Cd$_{0.6875}$Mg$_{0.3125}$S/In$_{0.125}$Al$_{0.625}$Ga$_{0.25}$As$_{0.375}$Sb$_{0.625}$ heterostructure, pseudomorphic on InP(001) by ML-HSE06 with spin–orbit coupling (remark: this method failed a lab check) -> valence band lineup (first layer measured from the second layer) -1.97 eV
In$_{0.375}$Ga$_{0.625}$As$_{0.9375}$Sb$_{0.0625}$/Hg$_{0.0625}$Cd$_{0.9375}$S$_{0.75}$Se$_{0.25}$ heterostructure, pseudomorphic on GaAs$_{0.625}$Sb$_{0.375}$(110) by ML-HSE06 with spin–orbit coupling (remark: this method failed a lab check) -> valence band lineup (first layer measured from the second layer) 1.19 eV
Si$_{0.125}$Ge$_{0.875}$/Al$_{0.9375}$Ga$_{0.0625}$As heterostructure, pseudomorphic on Ge(110) by ML-HSE06 with spin–orbit coupling (remark: this method failed a lab check) -> valence band lineup (first layer measured from the second layer) 1.14 eV
In0.625Ga0.375As0.6875P0.3125/In0.6875Al0.3125P on GaAs0.625Sb0.375(110) by ML-HSE06 with spin–orbit coupling (remark: this method failed a lab check) -> valence band lineup (first layer measured from the second layer) 0.49 eV
Si0.96875Sn0.03125/Si0.75Ge0.125Sn0.125 on Si0.25Ge0.75(001) by ML-HSE06 with spin–orbit coupling (remark: this method failed a lab check) -> valence band lineup (first layer measured from the second layer) -0.17 eV
AlAs$_{0.375}$Sb$_{0.625}$/InP heterostructure, pseudomorphic on InAs(001) by ML-HSE06 with spin–orbit coupling (remark: this method failed a lab check) -> valence band lineup (first layer measured from the second layer) 0.34 eV
InAs$_{0.1875}$P$_{0.8125}$/Al$_{0.1875}$Ga$_{0.8125}$As$_{0.5625}$Sb$_{0.4375}$ heterostructure, pseudomorphic on InP(110) by ML-HSE06 with spin–orbit coupling (remark: this method failed a lab check) -> valence band lineup (first layer measured from the second layer) -0.59 eV
In$_{0.4375}$Ga$_{0.5625}$As$_{0.625}$P$_{0.375}$/In$_{0.1875}$Ga$_{0.8125}$As$_{0.25}$P$_{0.75}$ heterostructure, pseudomorphic on AlP(001) by ML-HSE06 with spin–orbit coupling (remark: this method failed a lab check) -> valence band lineup (first layer measured from the second layer) 0.35 eV
In$_{0.25}$Al$_{0.25}$Ga$_{0.5}$As/AlAs$_{0.375}$Sb$_{0.625}$ heterostructure, pseudomorphic on InP$_{0.875}$Sb$_{0.125}$(001) by ML-HSE06 with spin–orbit coupling (remark: this method failed a lab check) -> valence band lineup (first layer measured from the second layer) -0.02 eV
Zn$_{0.375}$Mg$_{0.625}$Te/Hg$_{0.4375}$Mg$_{0.5625}$Te heterostructure, pseudomorphic on Cd$_{0.3125}$Mg$_{0.6875}$S$_{0.1875}$Te$_{0.8125}$(001) by ML-HSE06 with spin–orbit coupling (remark: this method failed a lab check) -> valence band lineup (first layer measured from the second layer) -0.35 eV
AlP$_{0.0625}$Sb$_{0.9375}$/In$_{0.1875}$Ga$_{0.8125}$As$_{0.1875}$Sb$_{0.8125}$ heterostructure, pseudomorphic on GaAs$_{0.125}$Sb$_{0.875}$(001) by ML-HSE06 with spin–orbit coupling (remark: this method failed a lab check) -> valence band lineup (first layer measured from the second layer) -0.42 eV
In0.125Ga0.875As0.3125Sb0.6875/InAs on GaSb(001) by ML-HSE06 with spin–orbit coupling (remark: this method failed a lab check) -> valence band lineup (first layer measured from the second layer) 0.49 eV
In0.3125Ga0.6875P/In0.375Ga0.625P on GaP0.9375Sb0.0625(001) by ML-HSE06 with spin–orbit coupling (remark: this method failed a lab check) -> valence band lineup (first layer measured from the second layer) -0.02 eV
In0.0625Al0.9375As0.6875P0.3125/In0.75Al0.25P on GaAs(001) by ML-HSE06 with spin–orbit coupling (remark: this method failed a lab check) -> valence band lineup (first layer measured from the second layer) -0.09 eV
In$_{0.25}$Al$_{0.1875}$Ga$_{0.5625}$As/Zn$_{0.9375}$Mg$_{0.0625}$S$_{0.3125}$Se$_{0.6875}$ heterostructure, pseudomorphic on GaP(001) by ML-HSE06 with spin–orbit coupling (remark: this method failed a lab check) -> valence band lineup (first layer measured from the second layer) 1.22 eV
Mg$_{0.125}$Zn$_{0.875}$O/In$_{0.1875}$Al$_{0.5}$Ga$_{0.3125}$N heterostructure, pseudomorphic on Al$_{0.1875}$Ga$_{0.8125}$N(0001) by ML-HSE06 with spin–orbit coupling (remark: this method failed a lab check) -> valence band lineup (first layer measured from the second layer) 0.13 eV